Estimated by a model fitted to DFT

dirhodium phosphide (111)/LaPd<sub>3</sub>(111) / ML-r2SCAN+rVV10 / ideal work of separation (W<sub>sep</sub>): 2.47 J/m²
barium(110)/TiO2-terminated barium titanate (001) stack / ML-r2SCAN+rVV10 (remark: this method failed a lab check: a work of adhesion's change between two substrates) / separation work: 2.33 J/m²
copper germanium telluride (010)/hafnium dihydride (101) / ML-r2SCAN+rVV10 / ideal work of separation (W<sub>sep</sub>): 1.28 J/m²
chrome carbide (001)/thorium oxyselenide (001) / ML-r2SCAN+rVV10 (remark: this method failed a lab check: work of separation) / ideal work of separation (W<sub>sep</sub>): 1.71 J/m²
Pmmn RuB2(001) on P-4m2 AlGaAs2(001) [zincblende (100)] / ML-r2SCAN+rVV10 (remark: this method failed a lab check: work of separation) / ideal work of separation (W<sub>sep</sub>): 2.09 J/m²
titanium disilicide (001) (Fddd)/arsenic telluride (100) / ML-r2SCAN+rVV10 (remark: this method failed a lab check: work of separation) / ideal work of separation (W<sub>sep</sub>): 0.81 J/m²
Pm-3m TiRu(111) on P63/mmc NiSb(10-11) / ML-r2SCAN+rVV10 / ideal work of separation (W<sub>sep</sub>): 3.86 J/m²
TaNi<sub>2</sub>(112)/PtCoO<sub>2</sub>(11-20) / ML-r2SCAN+rVV10 / ideal work of separation (W<sub>sep</sub>): 4.38 J/m²
ZrMo<sub>2</sub>(100)/hexagonal boron nitride (0001) / ML-r2SCAN+rVV10 (remark: this method failed a lab check: work of separation) / ideal work of separation (W<sub>sep</sub>): 0.8 J/m²
tetrapalladium sulfide (001)/Ir<sub>3</sub>Si(001) / ML-r2SCAN+rVV10 / ideal work of separation (W<sub>sep</sub>): 4.43 J/m²
copper(100)/V<sub>3</sub>Ge(100) / ML-r2SCAN+rVV10 / ideal work of separation (W<sub>sep</sub>): 3.3 J/m²
zirconium(0001)/Al<sub>2</sub>SiO<sub>5</sub>(001) stack / ML-r2SCAN+rVV10 (remark: this method failed a lab check: a work of adhesion's change between two substrates) / separation work: 2.02 J/m²
FeNi<sub>3</sub>(111)/hexagonal cadmium sulfide (0001)A / ML-r2SCAN+rVV10 (remark: this method failed a lab check: work of separation) / ideal work of separation (W<sub>sep</sub>): 1.89 J/m²
F-43m LiAlSi(110) on Fd-3m Ge(100) / ML-r2SCAN+rVV10 / ideal work of separation (W<sub>sep</sub>): 1.67 J/m²
niobium phosphide (001)/palladium monosilicide (101) / ML-r2SCAN+rVV10 / ideal work of separation (W<sub>sep</sub>): 3.68 J/m²
indium borate (10-11)/rhombohedral gallium oxide (01-12) / ML-r2SCAN+rVV10 / ideal work of separation (W<sub>sep</sub>): 1.33 J/m²
tantalum hemicarbide (01-11)/YCo<sub>5</sub>(0001) / ML-r2SCAN+rVV10 / ideal work of separation (W<sub>sep</sub>): 4.26 J/m²
dicalcium germanide (001)/cadmium telluride (111)A / ML-r2SCAN+rVV10 / ideal work of separation (W<sub>sep</sub>): 1.17 J/m²
LaCuO<sub>3</sub>(11-20)/BiTi<sub>8</sub>O<sub>7</sub>(010) / ML-r2SCAN+rVV10 / ideal work of separation (W<sub>sep</sub>): 3.56 J/m²
trinickel diselenide (10-11)/zirconium diboride (11-20) / ML-r2SCAN+rVV10 / ideal work of separation (W<sub>sep</sub>): 2.46 J/m²
RbSmSe<sub>2</sub>(0001)/Y<sub>3</sub>TaO<sub>7</sub>(110) / ML-r2SCAN+rVV10 / ideal work of separation (W<sub>sep</sub>): 0.38 J/m²
Cmcm Gd3NbO7(100) on P63/mmc LiO(11-20) / ML-r2SCAN+rVV10 / ideal work of separation (W<sub>sep</sub>): 1.62 J/m²
LiGa(111)/PbTi<sub>3</sub>O<sub>7</sub>(001) / ML-r2SCAN+rVV10 (remark: this method failed a lab check: work of separation) / ideal work of separation (W<sub>sep</sub>): 1.51 J/m²
R-3c Zr3O(10-11) on F-43m InP(110) / ML-r2SCAN+rVV10 (remark: this method failed a lab check: work of separation) / ideal work of separation (W<sub>sep</sub>): 2.47 J/m²